A fitted model's guesses for possibly hypothetical materials:

Compound & Functional & Remark & CBO (insulator relative to the semiconductor) [eV] \\
\hline
Al$_{0.7}$Ba$_{0.3}$O$_{0.82}$N$_{0.35}$/4H-SiC gate stack & ML-r2SCAN with hybrid band edges & a learned potential made the glass; this method failed a lab check & 0.44 \\
amorphous Si1O1.29N0.14 on Si & ML-r2SCAN with hybrid band edges & a learned potential made the glass; this method failed a lab check & 2.92 \\
Hf$_{0.9}$Mg$_{0.1}$Se$_{1.16}$N$_{0.5}$/4H-SiC gate stack & ML-r2SCAN with hybrid band edges & a learned potential made the glass; this method failed a lab check & 0.14 \\
Mg$_{0.3}$Be$_{0.7}$O/silicon gate stack & ML-r2SCAN with hybrid band edges & a learned potential made the glass; this method failed a lab check & 2.30 \\
Mg$_{0.7}$Si$_{0.3}$O$_{0.95}$N$_{0.24}$/gallium nitride gate stack & ML-r2SCAN with hybrid band edges & a learned potential made the glass; this method failed a lab check & 1.74 \\
Si$_{0.7}$Ta$_{0.3}$O$_{2.15}$/gallium nitride gate stack & ML-r2SCAN with hybrid band edges & a learned potential made the glass; this method failed a lab check & 2.44 \\
Ge$_{0.7}$Pr$_{0.3}$O$_{1.85}$/monolayer molybdenum diselenide gate stack & ML-r2SCAN with hybrid band edges & a learned potential made the glass; this method failed a lab check; 4f levels left out & 0.97 \\
La$_{0.8}$Zr$_{0.2}$O$_{1.6}$/indium phosphide gate stack & ML-r2SCAN with hybrid band edges & a learned potential made the glass; this method failed a lab check & 2.56 \\
Sc$_{0.7}$Ta$_{0.3}$O$_{1.54}$N$_{0.17}$/monolayer molybdenum ditelluride gate stack & ML-r2SCAN with hybrid band edges & a learned potential made the glass; this method failed a lab check & 1.52 \\
Hf$_{0.8}$Y$_{0.2}$O$_{1.9}$/SiGe gate stack & ML-r2SCAN with hybrid band edges & a learned potential made the glass; this method failed a lab check & 2.08 \\
Ga$_{0.9}$Sc$_{0.1}$O$_{2.06}$N$_{0.23}$/gallium nitride gate stack & ML-r2SCAN with hybrid band edges & a learned potential made the glass; this method failed a lab check & 1.00 \\
Hf$_{0.5}$Y$_{0.5}$O$_{1.5}$N$_{0.17}$/gallium nitride gate stack & ML-r2SCAN with hybrid band edges & a learned potential made the glass; this method failed a lab check & 1.53 \\
Ta$_{0.6}$Tm$_{0.4}$O$_{2.1}$/AlGaAs$_2$ gate stack & ML-r2SCAN with hybrid band edges & a learned potential made the glass; this method failed a lab check; 4f levels left out & 0.77 \\
amorphous Si0.9Ta0.1O1.76N0.2 on InGaP2 & ML-r2SCAN with hybrid band edges & a learned potential made the glass; this method failed a lab check & 3.04 \\
Y$_{0.8}$Zr$_{0.2}$O$_{1.6}$/InGaP$_2$ gate stack & ML-r2SCAN with hybrid band edges & a learned potential made the glass; this method failed a lab check & 1.73 \\
amorphous Mg0.6Hf0.4O1.4 on Si3Ge & ML-r2SCAN with hybrid band edges & a learned potential made the glass; this method failed a lab check & 1.95 \\
amorphous Si0.9Lu0.1O1.95 on monolayer MoTe2 & ML-r2SCAN with hybrid band edges & a learned potential made the glass; this method failed a lab check & 2.22 \\
Er$_{0.6}$Al$_{0.4}$O$_{0.91}$N$_{0.39}$/silicon gate stack & ML-r2SCAN with hybrid band edges & a learned potential made the glass; this method failed a lab check; 4f levels left out & 1.35 \\
amorphous TaYO4 on AlGaAs2 & ML-r2SCAN with hybrid band edges & a learned potential made the glass; this method failed a lab check & 0.89 \\
Al$_{0.7}$Sc$_{0.3}$O$_{1.5}$/silicon gate stack & ML-r2SCAN with hybrid band edges & a learned potential made the glass; this method failed a lab check & 1.70 \\
amorphous Ho0.6Hf0.4O1.7 on monolayer MoS2 & ML-r2SCAN with hybrid band edges & a learned potential made the glass; this method failed a lab check; 4f levels left out & 3.21 \\
indium phosphate/monolayer tungsten diselenide gate stack & ML-r2SCAN with hybrid band edges & a learned potential made the glass; this method failed a lab check & -0.20 \\
Nb$_{0.9}$Mg$_{0.1}$O$_{1.43}$N$_{0.61}$/4H-SiC gate stack & ML-r2SCAN with hybrid band edges & a learned potential made the glass; this method failed a lab check & -0.74 \\
Si$_{0.9}$La$_{0.1}$O$_{1.95}$/silicon gate stack & ML-r2SCAN with hybrid band edges & a learned potential made the glass; this method failed a lab check & 2.88 \\
Al$_{0.9}$Ho$_{0.1}$O$_{0.91}$Ge$_{0.39}$/gallium nitride gate stack & ML-r2SCAN with hybrid band edges & a learned potential made the glass; this method failed a lab check; 4f levels left out & 1.61 \\
amorphous Si0.8La0.2O1.9 on GaN & ML-r2SCAN with hybrid band edges & a learned potential made the glass; this method failed a lab check & 3.59 \\
Si$_{0.9}$Lu$_{0.1}$O$_{1.95}$/gallium phosphide gate stack & ML-r2SCAN with hybrid band edges & a learned potential made the glass; this method failed a lab check & 3.12 \\
Ti$_{0.9}$P$_{0.1}$O$_{1.19}$N$_{0.51}$/gallium nitride gate stack & ML-r2SCAN with hybrid band edges & a learned potential made the glass; this method failed a lab check & 0.28 \\
amorphous ZnO on GaAs & ML-r2SCAN with hybrid band edges & a learned potential made the glass; this method failed a lab check & -0.55 \\
B$_{0.6}$P$_{0.4}$O$_{1.9}$/gallium nitride gate stack & ML-r2SCAN with hybrid band edges & a learned potential made the glass; this method failed a lab check & 4.82 \\
amorphous Pr0.7Hf0.3O1.65 on monolayer MoSe2 & ML-r2SCAN with hybrid band edges & a learned potential made the glass; this method failed a lab check; 4f levels left out & 3.14 \\
Hf$_{0.4}$Zr$_{0.6}$O$_2$/3C-SiC gate stack & ML-r2SCAN with hybrid band edges & a learned potential made the glass; this method failed a lab check & 2.06 \\